crystal; functional; remark; separation work [J/m²]
NdS (100)/Ru (0001) junction; ML-r2SCAN+rVV10; this method failed a lab check; 2.36